Machine-learning estimates, not calculations

| formula | space group | system | theory | remark | result |
|---|---|---|---|---|---|
| o-HfO2 | Pca21 | Ti replacing a Hf atom next to interstitial Mn | ML-estimated HSE06 | shallow levels aren't counted | (-1/-2) level measured from the valence band maximum 4.86 eV |
| alpha-quartz SiO2 | P3221 | K atom at an interstitial site beside a Cu atom occupying a Si site | estimated HSE06 | shallow levels aren't counted | 0/-1 level relative to the VBM 2.57 eV |
| alpha-quartz GeO2 | P3121 | Al_Ge substitutional defect immediately neighbouring the C_i defect | ML-HSE06 | shallow levels aren't counted | transition level above valence band (0/-1) 4.33 eV |
| wurtzite AlN | - | As_N-As_N complex | ML-predicted HSE06 | shallow levels aren't counted | ε(+2/+1) above the valence band maximum 1.8 eV |
| β-Ga2O3 | - | substitutional selenium on the oxygen sublattice paired with interstitial carbon | ML-predicted HSE06 | shallow levels aren't counted | energy of the +2/+1 transition above the valence band top 2.42 eV |
| wurtzite GaN | - | iron in place of one gallium atom next to interstitial chromium | ML-predicted HSE06 | shallow levels aren't counted | E(+3/+2) − E_VBM 0.42 eV |
| α-Al2O3 | R-3c | nearest-neighbor pair of a Fe_Al substitution and a Fe_Al substitution | ML-predicted HSE06 | shallow levels aren't counted | ε(+1/0) above the valence band maximum 1.07 eV |
| 4H-SiC | - | nearest-neighbor pair of a Zn atom occupying a Si site and substitutional Sc on the Si sublattice | ML-predicted HSE06 | shallow levels aren't counted | 0/-1 ionization level above the VBM 0.38 eV |
| β-Si3N4 | - | nearest-neighbour pair of Ge at a site normally held by Si and a single Mn interstitial | ML-estimated HSE06 | shallow levels aren't counted | transition level above valence band (-1/-2) 4.98 eV |
| Si2N2O | Cmc21 | Cl_N-Sn_Si pair | ML-estimated HSE06 | shallow levels aren't counted | thermodynamic charge transition level (+2/0) from the valence band 2.92 eV |
| diamond cubic elemental silicon | - | interstitial vanadium adjacent to Se at a substitutional site | ML-estimated HSE | shallow levels aren't counted | (0/+) thermodynamic transition level above the valence band edge 0.97 eV |